Machine-learning estimates, not calculations

| Crystal | Case | Method | Remark | E(+1/0) - E_VBM [eV] |
|---|---|---|---|---|
| low quartz (silicon(IV) oxide) | Cu-Cr pair (Cu_Si–Crᵢ) | surrogate HSE | shallow levels aren't counted | 2.67 |